Surrogate-model predictions for possibly hypothetical materials.

Task: estimate the ML-r2SCAN+rVV10 result for monolayer ZrS3 on Au(111).
Answer: work of separation without relaxation 0.53 J m⁻²

Q: What does ML-r2SCAN+rVV10 give for monolayer bismuth telluride in contact with antimony(0001)?
A: The work of separation without relaxation is 0.29 J m⁻².

Task: estimate the ML-r2SCAN+rVV10 result for monolayer tin monoxide in contact with Ti3C2Cl2.
Answer: work of separation without relaxation 0.19 J m⁻²

Q: What does ML-r2SCAN+rVV10 give for monolayer titanium trisulfide in contact with zinc(10-10)?
A: The work of separation without relaxation is 0.45 J m⁻².

Q: What does ML-r2SCAN+rVV10 give for monolayer tin monoxide in contact with vanadium(110)?
A: The work of separation without relaxation is 1.79 J m⁻².

Q: What does ML-r2SCAN+rVV10 give for monolayer tin monosulfide in contact with iridium(111)?
A: The work of separation without relaxation is 1.86 J m⁻².

Q: What does ML-r2SCAN+rVV10 give for monolayer indium monoselenide in contact with nickel(100)?
A: The work of separation without relaxation is 1.88 J m⁻².

Q: What does ML-r2SCAN+rVV10 give for monolayer bismuth oxyiodide in contact with niobium carbide (100)?
A: The work of separation without relaxation is 0.46 J m⁻².

Q: What does ML-r2SCAN+rVV10 give for monolayer WSi2N4 in contact with tin(101)?
A: The work of separation without relaxation is 0.29 J m⁻².

Task: estimate the ML-r2SCAN+rVV10 result for monolayer arsenene in contact with PtTe.
Answer: work of separation without relaxation 0.32 J m⁻²

Task: estimate the ML-r2SCAN+rVV10 result for monolayer gallium(II) sulfide in contact with osmium(10-10).
Answer: work of separation without relaxation 1.32 J m⁻²

Q: What does ML-r2SCAN+rVV10 give for monolayer α-In2Se3 (octahedral indium down) in contact with molybdenum disilicide (110)?
A: The work of separation without relaxation is 1.24 J m⁻².

Q: What does ML-r2SCAN+rVV10 give for monolayer antimonene in contact with zinc(0001)?
A: The work of separation without relaxation is 0.47 J m⁻².

Q: What does ML-r2SCAN+rVV10 give for monolayer MoSi2N4 in contact with silver(110)?
A: The work of separation without relaxation is 0.43 J m⁻².

Task: estimate the ML-r2SCAN+rVV10 result for monolayer palladium diselenide in contact with niobium carbide (100).
Answer: work of separation without relaxation 1.24 J m⁻²

Q: What does ML-r2SCAN+rVV10 give for monolayer tin disulfide in contact with osmium(0001)?
A: The work of separation without relaxation is 5.95 J m⁻².

Task: estimate the ML-r2SCAN+rVV10 result for monolayer germanium selenide in contact with arsenic(0001).
Answer: work of separation without relaxation 0.36 J m⁻²

Task: estimate the ML-r2SCAN+rVV10 result for monolayer h-BN in contact with tin(101).
Answer: work of separation without relaxation 0.27 J m⁻²

Task: estimate the ML-r2SCAN+rVV10 result for monolayer tungsten diselenide in contact with vanadium nitride (100).
Answer: work of separation without relaxation 0.53 J m⁻²

Task: estimate the ML-r2SCAN+rVV10 result for monolayer lead iodide in contact with silver(100).
Answer: work of separation without relaxation 0.40 J m⁻²

Task: estimate the ML-r2SCAN+rVV10 result for monolayer WSe2 on NbC(100).
Answer: work of separation without relaxation 0.57 J m⁻²

Q: What does ML-r2SCAN+rVV10 give for monolayer tin diselenide in contact with Cu3Au(111)?
A: The work of separation without relaxation is 1.36 J m⁻².

Q: What does ML-r2SCAN+rVV10 give for monolayer tin monosulfide in contact with tantalum nitride (100)?
A: The work of separation without relaxation is 2.64 J m⁻².

Q: What does ML-r2SCAN+rVV10 give for monolayer WSi2N4 in contact with copper(100)?
A: The work of separation without relaxation is 0.48 J m⁻².

Q: What does ML-r2SCAN+rVV10 give for monolayer tin selenide in contact with gold(100)?
A: The work of separation without relaxation is 1.02 J m⁻².

Task: estimate the ML-r2SCAN+rVV10 result for monolayer bismuth selenide in contact with zirconium carbide (100).
Answer: work of separation without relaxation 0.57 J m⁻²

Task: estimate the ML-r2SCAN+rVV10 result for monolayer tin disulfide in contact with vanadium disulfide.
Answer: work of separation without relaxation 0.24 J m⁻²

Q: What does ML-r2SCAN+rVV10 give for monolayer zirconium triselenide in contact with Ti3C2Cl2?
A: The work of separation without relaxation is 0.29 J m⁻².

Q: What does ML-r2SCAN+rVV10 give for monolayer gallium telluride in contact with ruthenium aluminide (110)?
A: The work of separation without relaxation is 1.36 J m⁻².

Task: estimate the ML-r2SCAN+rVV10 result for monolayer ZrNCl on TiN(100).
Answer: work of separation without relaxation 0.80 J m⁻²

Q: What does ML-r2SCAN+rVV10 give for monolayer ZrS2 on Sb(0001)?
A: The work of separation without relaxation is 0.28 J m⁻².

Q: What does ML-r2SCAN+rVV10 give for monolayer WSi2N4 in contact with arsenic(0001)?
A: The work of separation without relaxation is 0.27 J m⁻².